Estimated by a model fitted to DFT

surrogate r2SCAN+rVV10 run on Ni(100)/ZrTe2(0001) stack finished: separation work = 1.61 J m⁻²
surrogate r2SCAN+rVV10 run on BaAg5(10-10)/SnO2(101) stack (remark: this method failed a lab check: work of separation) finished: separation work = 2.13 J m⁻²